A fitted model's guesses for known or invented materials

## monoclinic K₂Cd₂InAlTe₆ (No. 15), temperature: 300
ML-r2SCAN meta-GGA results
mean lattice thermal conductivity with one isotope of each element at 300 K by the Boltzmann equation in r2SCAN: 0.309 W/(m K)

## orthorhombic Sr₂SiSe₃ (No. 58), temperature: 300
ML-r2SCAN meta-GGA results
mean lattice thermal conductivity with one isotope of each element at 300 K by the Boltzmann equation in r2SCAN: 1.80 W/(m K)

## triclinic KIrSe₂ (No. 2), 300 K
ML-r²SCAN+rVV10 results
isotopically pure lattice thermal conductivity: 4.5 W/(m K)

## trigonal BaPaNbO₆ (No. 163), 300 K
ML-r2SCAN meta-GGA results
isotopically pure lattice thermal conductivity: 2.54 W/(m K)

## orthorhombic HfZrSc₂Ag₂Se₈ (No. 74), 300 K
ML-r2SCAN meta-GGA results
isotopically pure lattice thermal conductivity: 1.70 W/(m K)

## cubic Hg₃S₂Cl₂ (No. 199), 300 K
ML-r²SCAN+rVV10 results
isotopically pure lattice thermal conductivity: 0.78 W/(m K)

## monoclinic YAg₂SbSe₄ (No. 10), 300 K
ML-r2SCAN meta-GGA results
isotopically pure lattice thermal conductivity: 0.71 W/(m K)

## monoclinic TlSb₂S₄Cl (No. 12), 300 K
ML-r²SCAN+rVV10 results
isotopically pure lattice thermal conductivity: 0.93 W/(m K)

## tetragonal ScNbSi₂O₈ (No. 119), 300 K
ML-r2SCAN meta-GGA results
isotopically pure lattice thermal conductivity: 16.0 W/(m K)

## Bi2Te2Se (P63cm)
ML-r²SCAN+D4 results
mean lattice thermal conductivity with one isotope of each element at 300 K by the Boltzmann equation in r2SCAN: 1.68 W/(m K)

## triclinic Li₁₆Hf₂Se₉S₃ (No. 2)
ML-r2SCAN meta-GGA results
mean lattice thermal conductivity with one isotope of each element at 300 K by the Boltzmann equation in r2SCAN: 1.63 W/(m K)

## triclinic Ag₃GeO₄ (No. 2), 300 K
ML-r2SCAN meta-GGA results
isotopically pure lattice thermal conductivity: 1.64 W/(m K)

## triclinic NH₄CuWSe₄ (No. 1)
ML-r2SCAN meta-GGA results
mean lattice thermal conductivity with one isotope of each element at 300 K by the Boltzmann equation in r2SCAN: 1.80 W/(m K)

## orthorhombic Sb₄Ir₄Se₃S (No. 62), 300 K
ML-r2SCAN meta-GGA results
isotopically pure lattice thermal conductivity: 12.4 W/(m K)

## tetragonal Ba₂Zr₃Ge₃O₁₄ (No. 122), temperature: 300
ML-r2SCAN meta-GGA results
mean lattice thermal conductivity with one isotope of each element at 300 K by the Boltzmann equation in r2SCAN: 2.65 W/(m K)

## rhombohedral TlGe₃SbS₅ (No. 160)
ML-r²SCAN+rVV10 results
mean lattice thermal conductivity with one isotope of each element at 300 K by the Boltzmann equation in r2SCAN: 0.96 W/(m K)

## cubic lithium oxybromide (Li₃OBr) (No. 221)
ML-r2SCAN meta-GGA results
mean lattice thermal conductivity with one isotope of each element at 300 K by the Boltzmann equation in r2SCAN: 5.2 W/(m K)

## cubic ScRhTe (No. 216), 300 K
ML-r2SCAN meta-GGA results
isotopically pure lattice thermal conductivity: 13.9 W/(m K)

## tetragonal Sr₆Zn₁₀Au₂O₁₉ (No. 88)
ML-r2SCAN meta-GGA results
mean lattice thermal conductivity with one isotope of each element at 300 K by the Boltzmann equation in r2SCAN: 2.31 W/(m K)

## tetragonal AgGa₅S₈ (No. 111), 300 K
ML-r²SCAN+rVV10 results
isotopically pure lattice thermal conductivity: 3.9 W/(m K)

## orthorhombic Rb₂SnBr₃Cl (No. 71), 300 K
ML-r²SCAN+rVV10 results
isotopically pure lattice thermal conductivity: 0.58 W/(m K)

## triclinic cesium tin(IV) chloride (Cs₂SnCl₆) (No. 2), 300 K
ML-r²SCAN+rVV10 results
isotopically pure lattice thermal conductivity: 0.47 W/(m K)

## tetragonal magnesium indium selenide (MgIn₂Se₄) (No. 82), 300 K
ML-r²SCAN+rVV10 results
isotopically pure lattice thermal conductivity: 4.5 W/(m K)

## orthorhombic Cr₂Sb₂Se₃S₃ (No. 19), 300 K
ML-r²SCAN+rVV10 results
isotopically pure lattice thermal conductivity: 2.30 W/(m K)